crystal; functional; remark; formation energy per atom (E_form) [eV per atom]
amorphous Si80Ca20 oxynitride with 15% N; ML-r2SCAN+rVV10; a learned potential made the glass; -2.7